Machine-learning estimates, not calculations

estimated HSE06 gives a K interstitial beside Re at a Mg site in rock-salt MgO a binding energy (positive if they attract) (Re_Mg(0) + K_i(+1) → Re_Mg–K_i(+1)) of 0.18 eV.

estimated HSE06 predicts that a single Sn atom replacing Al with the Cu interstitial as its nearest neighbour in alpha-Al2O3 (R-3c) has a binding energy (positive if they attract) (between neutral defects) of 3.14 eV.

ML-estimated HSE06 predicts that Te substituting for O next to interstitial N in baddeleyite-type HfO2 has a fixed-charge binding energy for Te_O(0) + N_i(+1) → Te_O–N_i(+1) of 1.13 eV.

ML-predicted HSE06 gives the Ti_Zr-Be_i complex in monoclinic ZrO2 a binding energy (positive if they attract) (Ti_Zr(0) + Be_i(+2) → Ti_Zr–Be_i(+2)) of 0.41 eV.

ML-predicted HSE06 gives the Hf vacancy immediately neighbouring one Zn atom in place of a host Zr atom in HfZrO4 (Pc) (an ordered alloy) a binding energy for all-neutral constituents of 1.35 eV.

estimated HSE06 predicts that the Sb_In-Zn_In complex in bixbyite In2O3 (Ia-3) has a binding energy (positive if they attract) (Sb_In(+2) + Zn_In(-1) → Sb_In–Zn_In(+1)) of 0.92 eV.

ML-predicted HSE06 gives the Na-on-Ga substitution next to Cu substituting for Ga in zinc-blende GaAs a pair binding energy at total charge -4 of -1.1 eV.

surrogate HSE06 gives Zr at a site normally held by Al as a nearest neighbour of an extra Cl atom between lattice sites in wurtzite AlN a binding energy for all-neutral constituents of 2.69 eV.

estimated HSE06 gives P replacing a Ti atom next to an extra, interstitial N atom in tetragonal SrTiO3 a binding energy when E_F lies at the host's own trapped hole's level of 0.71 eV.

estimated HSE06 predicts that the As_Ga substitutional defect in the first coordination shell of the C_i defect in wurtzite GaN (P63mc) has a pair binding energy for a Fermi level at mid-gap of 0.29 eV.

ML-HSE06 predicts that the first-neighbour pair formed by the F_O substitutional defect and a single La atom replacing Zn in wurtzite ZnO has a binding energy associated with F_O(+1) + La_Zn(+1) + 2 e⁻ → F_O–La_Zn(0) of -0.38 eV.

estimated HSE06 predicts that one Ni atom in an interstitial position directly beside the Mn_i defect in silicon has a binding energy for Mn_i(0) + Ni_i(0) → Mn_i–Ni_i(0) of 0.34 eV.

ML-HSE06 predicts that a nearest-neighbor pair of P in place of one Ge atom and B at a Ge site in zinc-blende SiGe (F-43m) (an ordered alloy) has a binding energy for B_Ge(-1) + P_Ge(+1) → B_Ge–P_Ge(0) of 0.2 eV.

ML-predicted HSE06 gives Si on Sc's site next to Sr on Sc's site in C-type Sc2O3 a binding energy (positive if they attract) (Si_Sc(+1) + Sr_Sc(+1) → Si_Sc–Sr_Sc(+2)) of 0.75 eV.

surrogate HSE06 predicts that Mn on Ga's site next to Si on O's site in beta-Ga2O3 (C2/m) has a neutral-state association energy of 0.78 eV.

estimated HSE06 predicts that the nearest-neighbour pair of Mn occupying one Ca site and one W atom in place of a host Ca atom in α-CaF2 has a pair binding energy at total charge 0 of 1 eV.